Neural-network predictions for possibly hypothetical materials (not calculations).

At the ML-r2SCAN level, Fe₈BeB₁₅(112̄) [P1, #1] shows an electron work function of 4.99 eV.
At the ML-r2SCAN+rVV10 level, Rb2Ag2Se5 [Cmcm] shows a bulk modulus B_0 of 23.6 GPa.
According to ML-r2SCAN, a dilute Mn solute in Rh [Fm3̄m, #225] has a solution enthalpy referenced to the pure solute element of -0.84 eV.
According to ML-r2SCAN, HfPd₂Zn [Pmmn, #59] has an estimated energy band gap of 0.00 eV.
At the ML-r2SCAN level, BaCaCu₂O₄ [Amm2, #38] shows a m_e* of 2.17 mₑ.
According to ML-r2SCAN, PdSn₄/AlN (101̄0) has an interface energy E_int of 1.88 J/m^2.
At the ML-r2SCAN level, AlAu2Si3 [P3m1] shows a formation enthalpy of -0.03 eV per atom.
At the ML-r2SCAN level, Cu₁₆Ag₁₀Sn₃Au₂ [R3m, #160] shows an estimated energy band gap of 0.00 eV.